Estimates, from a fitted model

For each compound: ML-estimated fundamental gap [eV]; ML-estimated formation enthalpy [eV/atom]; ML-estimated total thermal conductivity [W/(m K)]; ML-estimated Young's modulus [GPa]
Na₂Ga₂BaSe₅: 2.69, -1.29, 0.72, 42.8
Bi₆Sb₂S₉ (R3̄m): 0.67, -0.33, 0.69, 48.4
GeLu0.96Y0.04Te3: 0.86, -0.79, 1.17, 40.7
Tb₃V₂Bi₃B₄O₂₀: 2.85, -2.64, 1.70, 116
TmI₂: 1.37, -1.42, 3.93, 28.8
CuAl₀.₃₅Ga₀.₆₅Te₂: 1.48, -0.40, 3.92, 64
CsH₃S₂O₆: 6.60, -1.34, 1.16, 19.0
CsCdPS₃ (P2₁/c): 3.06, -0.85, 0.69, 28.4
Cu₀.₈₅Cs₀.₁₅S₂: 1.44, -0.30, 2.00, 55
Ba₂Sr₂Sb₂O: 1.03, -1.74, 0.88, 60
Sn₀.₄₆Ge₀.₅₄S: 1.37, -0.46, 1.02, 48.5
Ba4BiRu3O12: 0.49, -2.09, 1.32, 114
Yb₀.₉₅Y₀.₀₅AsO₄: 4.17, -2.61, 5.0, 156
YZn₂.₄Cd₀.₆Sb₃: 0.18, -0.43, 1.70, 65
BeGeAs₂: 1.44, -0.21, 37.1, 128
CsIn₀.₁Ga₄.₉Hg₄Se₁₂: 1.86, -0.62, 0.61, 43.3
Cs₃TeOsCl₅O₅: 1.92, -1.53, 0.79, 17.8
Rb1.8Cs0.2HgSe2: 2.51, -0.98, 0.494, 21.5
K₃As₀.₇₅Sb₀.₂₅: 0.91, -0.50, 0.89, 17.6
Na₆In₃P₅S₂₀: 2.61, -0.81, 1.11, 28.4
SbTe₂: 0.32, -0.08, 6.0, 41.3
Rb₆Li₈NbFe₃O₁₄: 2.53, -2.04, 1.71, 66
MnHg₂Te₄: 0.69, -0.25, 0.63, 33.2
Na₂P₂PdSe₆: 1.76, -0.57, 1.11, 22.3
GdAsRhS₃: 1.41, -1.16, 1.50, 84
In₁.₃Ga₀.₇CuS₃.₅: 1.77, -0.71, 2.17, 69
AlGa2Se3: 2.27, -0.96, 8.8, 45.8
La₄LiO₁₂Ta₃: 1.80, -3.37, 1.94, 162
HfCs₂Br₆: 4.20, -1.98, 0.54, 17.6
Ca₂NiIrO₆: 0.49, -1.98, 3.26, 153
AlAgGeO₄: 3.80, -2.10, 2.08, 68
NaVCoO₄: 1.97, -2.09, 2.65, 98